formula & theory & result \\
\hline
In0.3125Al0.6875P/In0.4375Al0.375Ga0.1875P, (001) orientation, at the in-plane lattice constant of GaAs & ML-HSE06 + SOC & predicted Eg(In0.4375Al0.375Ga0.1875P) 2.16 eV \\
GaSb/MgS0.5625Te0.4375 on In0.75Al0.25As(001) & ML-HSE06 + SOC & predicted Eg(MgS0.5625Te0.4375) 2.86 eV \\
In0.4375Al0.5625As/Hg0.4375Mg0.5625Se, (001) orientation, at the in-plane lattice constant of GaSb & ML-HSE06 + SOC & predicted Eg(Hg0.4375Mg0.5625Se) 1.45 eV \\
silicon/Al0.5625Ga0.4375As0.4375P0.5625, (001) orientation, at the in-plane lattice constant of Ge & ML-HSE06 + SOC & predicted Eg(Al0.5625Ga0.4375As0.4375P0.5625) 1.62 eV \\
In0.3125Al0.5625Ga0.125Sb/aluminum antimonide, (001) orientation, at the in-plane lattice constant of In0.125Al0.875Sb & ML-HSE06 + SOC & predicted Eg(AlSb) 1.48 eV \\
Al0.4375Ga0.5625Sb/In0.1875Al0.8125As0.5625Sb0.4375 on GaSb(001) & ML-HSE06 + SOC & predicted Eg(In0.1875Al0.8125As0.5625Sb0.4375) 1.36 eV \\
In0.125Al0.375Ga0.5N/Mg0.375Zn0.625O, (0001) orientation, at the in-plane lattice constant of GaN & ML-HSE06 + SOC & predicted Eg(Mg0.375Zn0.625O) 3.48 eV \\
In0.25Al0.75As0.4375P0.5625/Hg0.5Zn0.5S, (110) orientation, at the in-plane lattice constant of Hg0.5625Zn0.4375S0.5Se0.5 & ML-HSE06 + SOC & predicted Eg(Hg0.5Zn0.5S) 1.34 eV \\
In0.125Al0.875N/Al0.625Ga0.375N, (10−10) orientation, at the in-plane lattice constant of ZnO & ML-HSE06 + SOC & predicted Eg(Al0.625Ga0.375N) 3.78 eV \\
InAs0.75P0.25/In0.9375Al0.0625P, (001) orientation, at the in-plane lattice constant of In0.375Al0.625As & ML-HSE06 + SOC & predicted Eg(In0.9375Al0.0625P) 1.53 eV \\
Al0.9375Ga0.0625Sb/GaAs0.0625Sb0.9375 on In0.1875Ga0.8125Sb(110) & ML-HSE06 + SOC & predicted Eg(GaAs0.0625Sb0.9375) 0.346 eV \\
gallium antimonide/Zn0.25Cd0.75Se0.875Te0.125, (001) orientation, at the in-plane lattice constant of CdSe0.6875Te0.3125 & ML-HSE06 + SOC & predicted Eg(Zn0.25Cd0.75Se0.875Te0.125) 1.20 eV \\
In0.1875Al0.8125As0.3125P0.6875/In0.625Ga0.375P, (001) orientation, at the in-plane lattice constant of GaP0.625Sb0.375 & ML-HSE06 + SOC & predicted Eg(In0.625Ga0.375P) 1.73 eV \\
In0.0625Ga0.9375As0.75P0.25/germanium, (110) orientation, at the in-plane lattice constant of GaAs & ML-HSE06 + SOC & predicted Eg(Ge) 0.70 eV \\
In0.4375Al0.5625As/germanium, (110) orientation, at the in-plane lattice constant of InP & ML-HSE06 + SOC & predicted Eg(Ge) 0.241 eV \\
Al0.8125Ga0.1875As/Al0.5625Ga0.4375As on GaAs(110) & ML-HSE06 + SOC & predicted Eg(Al0.5625Ga0.4375As) 1.95 eV \\
MgS0.5Se0.5/In0.25Al0.75As0.5625Sb0.4375, (001) orientation, at the in-plane lattice constant of GaSb & ML-HSE06 + SOC & predicted Eg(In0.25Al0.75As0.5625Sb0.4375) 1.37 eV \\
Si0.59375Ge0.40625/Si0.1875Ge0.8125, (001) orientation, at the in-plane lattice constant of Si & ML-HSE06 + SOC & predicted Eg(Si0.1875Ge0.8125) 0.562 eV \\
Zn0.0625Cd0.9375S0.75Se0.25/In0.4375Al0.5625As0.3125P0.1875Sb0.5, (001) orientation, at the in-plane lattice constant of InAs & ML-HSE06 + SOC & predicted Eg(In0.4375Al0.5625As0.3125P0.1875Sb0.5) 1.24 eV \\
CdS0.125Se0.875/Hg0.5625Cd0.4375Se0.9375Te0.0625, (001) orientation, at the in-plane lattice constant of GaSb & ML-HSE06 + SOC & predicted Eg(Hg0.5625Cd0.4375Se0.9375Te0.0625) 0.337 eV \\
indium phosphide/InAs0.1875P0.8125, (110) orientation, at the in-plane lattice constant of InP & ML-HSE06 + SOC & predicted Eg(InAs0.1875P0.8125) 1.18 eV \\
In0.8125Al0.1875As0.125P0.875/In0.5Al0.5As0.625Sb0.375 on GaSb(110) & ML-HSE06 + SOC & predicted Eg(In0.5Al0.5As0.625Sb0.375) 0.90 eV \\
Al0.25Ga0.75Sb/In0.625Ga0.375As, (001) orientation, at the in-plane lattice constant of In0.875Al0.125As & ML-HSE06 + SOC & predicted Eg(In0.625Ga0.375As) 0.347 eV \\
AlAs0.1875P0.8125/Al0.5625Ga0.4375As0.125P0.875, (001) orientation, at the in-plane lattice constant of InP & ML-HSE06 + SOC & predicted Eg(Al0.5625Ga0.4375As0.125P0.875) 1.21 eV \\
indium phosphide/AlP0.1875Sb0.8125, (001) orientation, at the in-plane lattice constant of InP & ML-HSE06 + SOC & predicted Eg(AlP0.1875Sb0.8125) 1.21 eV \\
InP0.5625Sb0.4375/Hg0.5625Zn0.4375S0.1875Se0.625Te0.1875, (001) orientation, at the in-plane lattice constant of In0.25Ga0.75As & ML-HSE06 + SOC & predicted Eg(Hg0.5625Zn0.4375S0.1875Se0.625Te0.1875) 0.64 eV \\
aluminum arsenide/GaAs0.875Sb0.125, (001) orientation, at the in-plane lattice constant of InP & ML-HSE06 + SOC & predicted Eg(GaAs0.875Sb0.125) 0.583 eV \\
In0.1875Ga0.8125As/Al0.5625Ga0.4375P, (001) orientation, at the in-plane lattice constant of GaP & ML-HSE06 + SOC & predicted Eg(Al0.5625Ga0.4375P) 2.20 eV \\
In0.375Al0.625P/GaAs0.8125Sb0.1875 on Ge(110) & ML-HSE06 + SOC & predicted Eg(GaAs0.8125Sb0.1875) 1.00 eV \\
Hg0.375Zn0.625S/ZnS0.125Se0.875, (001) orientation, at the in-plane lattice constant of GaAs & ML-HSE06 + SOC & predicted Eg(ZnS0.125Se0.875) 2.40 eV \\
In0.1875Al0.375Ga0.4375As/In0.5Al0.4375Ga0.0625P on GaAs(110) & ML-HSE06 + SOC & predicted Eg(In0.5Al0.4375Ga0.0625P) 2.17 eV \\
Si0.875Ge0.0625Sn0.0625/Ge0.9375Sn0.0625 on GaAs(001) & ML-HSE06 + SOC & predicted Eg(Ge0.9375Sn0.0625) 0.479 eV \\